compound  symmetry  functional  result
KScO2  I41/amd, tetragonal  ML-r2SCAN  high-frequency dielectric constant 3.66
interface between V(110) and B2O3(01−11) (trigonal boria structure)  -  ML-r²SCAN+rVV10 with HSE06 band edges  E_c − E_F at the interface 3.23 eV